According to ML-r2SCAN meta-GGA, AsGeMgP [No. 24] has a C44 of 44.2 GPa.
According to ML-r2SCAN meta-GGA, As6Sc5Y [No. 12] has a C44 of 72.1 GPa.
At the ML-r2SCAN meta-GGA level, DySiV [No. 63] shows a C44 of 74.2 GPa.
According to ML-r2SCAN+U, Mn3O14V4 [No. 2] has a C44 of 38.5 GPa.
According to ML-r2SCAN meta-GGA, Cu5Pt3 [No. 166] has a C44 of 56.1 GPa.
According to ML-r2SCAN meta-GGA, La2Pt4Ge3Ti [P-4m2] has a C44 of 52.1 GPa.
According to ML-r2SCAN meta-GGA, BiCl3 [No. 176] has a C44 of 14.1 GPa.
At the ML-r2SCAN+U level, FeGa3O6 [No. 36] shows a C44 of 52.1 GPa.
According to ML-r2SCAN meta-GGA, Ba2Ca2Hf6V3Ga4Ir [P-3m1] has a C44 of 29.6 GPa.
At the ML-r2SCAN meta-GGA level, BLa2O6Rh [No. 14] shows a C44 of 77.1 GPa.
According to ML-r2SCAN+U, Fe4Li3NiO8 [No. 14] has a C44 of 85.6 GPa.
According to ML-r2SCAN meta-GGA, IrCuMo4 [C2/m] has a C44 of 125.3 GPa.